Surrogate-model predictions

Within estimated HSE06, a complex of an extra O atom between lattice sites and the Lu_Hf substitutional defect at nearest-neighbour separation in monoclinic HfO2 (P21/c) is found to have a binding energy of the neutral pair of 1.04 eV.